A fitted model's guesses for possibly hypothetical materials.

ML-r²SCAN and HSE06 run on Cu2VO3(SbO4) in Cm finished: longitudinal e_max = 0.56 C/m²
ML-r2SCAN meta-GGA run on Ag3MoO3F3 in R3 finished: longitudinal e_max = 0.35 C/m²
ML-r2SCAN meta-GGA run on BaZnMgWO6 in F-43m finished: longitudinal e_max = 0.73 C/m²
ML-r²SCAN+rVV10 and r²SCAN run on K2Ca6MgSn3S12 in I-4 finished: longitudinal e_max = 0.42 C/m²
ML-r²SCAN+rVV10 and r²SCAN run on Li3ScTe4 in P-43m finished: longitudinal e_max = 0.15 C/m²
ML-r2SCAN meta-GGA run on Ca4Mg3F14 in P-62m finished: longitudinal e_max = 0.58 C/m²
ML-r2SCAN meta-GGA run on HgAlScSe in P1 finished: longitudinal e_max = 0.56 C/m²
ML-r²SCAN and HSE06 run on Ac15GdO24 in C2 finished: longitudinal e_max = 0.06 C/m²
ML-r2SCAN meta-GGA run on SrCu2SiSeS3 in P1 finished: longitudinal e_max = 0.60 C/m²
ML-r²SCAN+rVV10 and r²SCAN run on NaLiAl2In8Se16 in I-4 finished: longitudinal e_max = 0.27 C/m²
ML-r2SCAN meta-GGA run on Na2Sr3Ta2O9 in R32 finished: longitudinal e_max = 0.20 C/m²
ML-r²SCAN and HSE06 run on La15NdO24 in C2 finished: longitudinal e_max = 0.08 C/m²